Estimated by a model fitted to DFT

We ran ML-estimated r²SCAN+rVV10 on rhombohedral RbSmS2 (10-14) on rhombohedral TlBiS2 (10-14) and found that its ideal work of separation (W_sep) is 0.9 J m⁻².

We ran ML-estimated r²SCAN+rVV10 on Pm-3n V3Ge(100) on Pnma Co2Si(001) and found that its ideal work of separation (W_sep) is 4.4 J m⁻².

We ran ML-estimated r²SCAN+rVV10 on Pnma PdSi(101) on Pbam Ca2SnO4(010) (remark: this method failed a lab check: work of separation) and found that its ideal work of separation (W_sep) is 1.5 J m⁻².

We ran ML-estimated r²SCAN+rVV10 on Cmcm ScSi(111) on R-3m CdCN2(01-12) (remark: this method failed a lab check: work of separation) and found that its ideal work of separation (W_sep) is 1.3 J m⁻².

We ran ML-estimated r²SCAN+rVV10 on Ta(110) on VSi-ended V3Si(001) (A15 structure) (remark: this method has passed no lab check, and failed one on pairs that react) and found that its separation work is 4.9 J m⁻².

We ran ML-estimated r²SCAN+rVV10 on cubic HfB12 (111) on hexagonal Os (0001) and found that its ideal work of separation (W_sep) is 6.5 J m⁻².

When orthorhombic GeS (100) on cubic C (111) is calculated with ML-estimated r²SCAN+rVV10, the ideal work of separation (W_sep) is 2.7 J m⁻².

We ran ML-estimated r²SCAN+rVV10 on cubic TbAs (100) on tetragonal Hf3Te2 (001) and found that its ideal work of separation (W_sep) is 0.4 J m⁻².

We ran ML-estimated r²SCAN+rVV10 on tetragonal Sr3Ti2O7 (001) on trigonal La2O2S (01-11) and found that its ideal work of separation (W_sep) is 1 J m⁻².

When R32 Ni3Se2(10-11) on Pbcn AlTaO4(010) is calculated with ML-estimated r²SCAN+rVV10 (remark: this method failed a lab check: work of separation), the ideal work of separation (W_sep) is 0.5 J m⁻².

We ran ML-estimated r²SCAN+rVV10 on the V2O5 (001)/Ca (001) interface (remark: this method failed a lab check: a work of adhesion's change between two substrates) and found that its separation work is 3.4 J m⁻².

When cubic SnF3 (100) on tetragonal InGaSb2 (100) [zincblende (110)] is calculated with ML-estimated r²SCAN+rVV10, the ideal work of separation (W_sep) is 0.4 J m⁻².

We ran ML-estimated r²SCAN+rVV10 on rhombohedral SrSn2As2 (0001) on cubic Mg3NF3 (100) (remark: this method failed a lab check: work of separation) and found that its ideal work of separation (W_sep) is 0.3 J m⁻².

When orthorhombic AlInN2 (010) [wurtzite (10-10)] on monoclinic ScAl3N4 (010) [wurtzite (11-20)] is calculated with ML-estimated r²SCAN+rVV10, the ideal work of separation (W_sep) is 1.8 J m⁻².

We ran ML-estimated r²SCAN+rVV10 on R-3 Mo3Te4(01-12) on Fm-3m PbF2(110) (remark: this method failed a lab check: work of separation) and found that its ideal work of separation (W_sep) is 0.3 J m⁻².

We ran ML-estimated r²SCAN+rVV10 on tetragonal Ti5Te4 (110) on monoclinic MoO2 (10-1) and found that its ideal work of separation (W_sep) is 1.1 J m⁻².

We ran ML-estimated r²SCAN+rVV10 on rhombohedral Bi (0001) on cubic BeTe (110) (remark: this method failed a lab check: work of separation) and found that its ideal work of separation (W_sep) is 0.3 J m⁻².

We ran ML-estimated r²SCAN+rVV10 on orthorhombic WTe2 (001) on cubic Nb3Pt (111) and found that its ideal work of separation (W_sep) is 2.2 J m⁻².

When cubic Ag (100) on tetragonal Ir3Si (001) is calculated with ML-estimated r²SCAN+rVV10, the ideal work of separation (W_sep) is 3 J m⁻².

When P63/mmc Mg(0001) on P63/mmc Na3P(0001) is calculated with ML-estimated r²SCAN+rVV10 (remark: this method failed a lab check: work of separation), the ideal work of separation (W_sep) is 0.5 J m⁻².

When W (110) (Im-3m) on hexagonal Ti5Si3 (10-10) is calculated with ML-estimated r²SCAN+rVV10, the ideal work of separation (W_sep) is 5 J m⁻².

We ran ML-estimated r²SCAN+rVV10 on tetragonal CoPt (001) on hexagonal AgCoO2 (10-10) (remark: this method failed a lab check: work of separation) and found that its ideal work of separation (W_sep) is 2.5 J m⁻².

We ran ML-estimated r²SCAN+rVV10 on cubic TaC (100) on cubic CoAl (100) and found that its ideal work of separation (W_sep) is 4.3 J m⁻².

When I4/m Nb5Se4(110) on P63/mmc CaIn2P2(0001) is calculated with ML-estimated r²SCAN+rVV10 (remark: this method failed a lab check: work of separation), the ideal work of separation (W_sep) is 1.2 J m⁻².